Approximate values from a learned model for possibly hypothetical materials (not first-principles results)

* Hf₈FeCuSn₄(01-12) slab in P-3m1, #164: ML-RPBE ΔE_CO* (RPBE) -2.38 eV
* MnIr4Zn3 in Pmmm, (001) surface: an ML model of the study of adsorption in HSE06+D4 (starting from r2SCAN+rVV10's structures) energy of adsorption of CO from the D4-corrected HSE06 hybrid functional -2.62 eV
* Zr₃GeO(112) slab in Cmcm, #63: ML-RPBE RPBE-calculated hydrogen adsorption energy ΔE_H* -1.23 eV
* Ba₂Cu₄S₃O(210) slab in Pnma, #62: ML-RPBE ΔE_CO* (RPBE) -0.58 eV
* V2Ti2Ru in I4/mmm, (110) surface: ML-RPBE ΔE_OH* (RPBE) -1.96 eV
* MoMn₃N₄(01-18) slab in R-3m, #166: ML-r2SCAN r²SCAN adsorption energy of F -1.04 eV
* SiGa₂Pt(111) slab in P4/mmm, #123: ML-RPBE ΔE_CH₃* (RPBE) 0.58 eV
* Y₂Rh₅ZnGa₂(100) slab in P4/mbm, #127: ML-RPBE ΔE_OH* (RPBE) -1.09 eV
* Cs₃P₂Br₉(0001) slab in P-3m1, #164: an ML model of the study of adsorption in HSE06+D4 (starting from r2SCAN+rVV10's structures) energy of adsorption of CO from the D4-corrected HSE06 hybrid functional -0.18 eV
* Zr₃₂O₃₁(110) slab in Pm-3m, #221: ML-RPBE RPBE-calculated nitrogen adsorption energy ΔE_N* -2.58 eV
* ScTi₆Al₆(001) slab in Immm, #71: ML-RPBE ΔE_CH₃* (RPBE) 0.05 eV
* Sr₂V₂O₇(001) slab in P-1, #2: ML-RPBE RPBE-calculated hydrogen adsorption energy ΔE_H* 0.10 eV
* Mn₄S₅(201) slab in P4₂/nmc, #137: an ML model of the study of adsorption in HSE06+D4 (starting from r2SCAN's structures) energy of adsorption of CO from the D4-corrected HSE06 hybrid functional -0.72 eV
* Zr₅SiSb₃(10-10) slab in P6₃/mcm, #193: an ML model of the study of adsorption in HSE06+D4 (starting from r2SCAN's structures) energy of adsorption of H₂O from the D4-corrected HSE06 hybrid functional -1.12 eV
* Cu₄PtO₆(11-20) slab in R-3c, #167: ML-RPBE RPBE-calculated carbon adsorption energy ΔE_C* 3.18 eV
* Pt4Cu3Sb in P4/mmm, (112) surface: ML-RPBE RPBE-calculated carbon adsorption energy ΔE_C* 2.61 eV
* NiSc₇C₄N₄(0001) slab in R3m, #160: ML-RPBE RPBE-calculated chlorine adsorption energy ΔE_Cl* -0.88 eV
* Mg₂Mn₃O₈(11-20) slab in P6₃mc, #186: an ML model of the study of adsorption in HSE06 (starting from r2SCAN's structures) adsorption energy E_ads of OH calculated with the HSE06 hybrid functional 0.94 eV
* Gd₂CoSn₄(010) slab in Amm2, #38: ML-RPBE RPBE-calculated hydrogen adsorption energy ΔE_H* -0.25 eV
* Cd₂Nb₂O₇(110) slab in Ima2, #46: an ML model of the study of adsorption in HSE06+D4 (starting from r2SCAN's structures) energy of adsorption of CO from the D4-corrected HSE06 hybrid functional -0.65 eV
* Ni₄PdRh₃(100) slab in P4/mmm, #123: ML-BEEF-vdW, on RPBE's structures E_ads(S) from BEEF-vdW -2.10 eV
* Ag₅S₈(100) slab in F-43m, #216: ML-RPBE RPBE-calculated carbon adsorption energy ΔE_C* 3.66 eV
* Gd₃BO₆(110) slab in Cmc2₁, #36: ML-RPBE RPBE-calculated hydrogen adsorption energy ΔE_H* 0.93 eV
* Cu3P in I-43d, (110) surface: ML-RPBE ΔE_CO* (RPBE) -0.81 eV
* Zn₂Rh(130) slab in Cmcm, #63: ML-r2SCAN r²SCAN adsorption energy of O 0.41 eV
* BaHf(GdO₃)₂(10-14) slab in R-3, #148: an ML model of the study of adsorption in HSE06+D4 (starting from r2SCAN's structures) energy of adsorption of OH from the D4-corrected HSE06 hybrid functional 0.84 eV
* Zr₂Pd₂In(201) slab in P4/mbm, #127: an ML model of the study of adsorption in HSE06 (starting from r2SCAN's structures) hydrogen adsorption energy calculated with the HSE06 hybrid functional -0.85 eV
* ordered Cd₀.₅Zn₀.₅S(20-1) slab in C2/m, #12: ML-RPBE RPBE-calculated hydrogen adsorption energy ΔE_H* 1.36 eV
* Ir5Be3 in P4/mmm, (104) surface: an ML model of the study of adsorption in HSE06 (starting from r2SCAN's structures) hydrogen adsorption energy calculated with the HSE06 hybrid functional -0.81 eV
* TiS in I-42d, (310) surface: ML-RPBE RPBE-calculated nitrogen adsorption energy ΔE_N* -1.79 eV
* Ba₃Au₇B₂(0001) slab in P6₃/mmc, #194: ML-RPBE RPBE-calculated oxygen adsorption energy ΔE_O* 0.03 eV
* Ti₃Ni₃Ge₂Si(20-21) slab in P-62m, #189: ML-RPBE RPBE-calculated nitrogen adsorption energy ΔE_N* -1.57 eV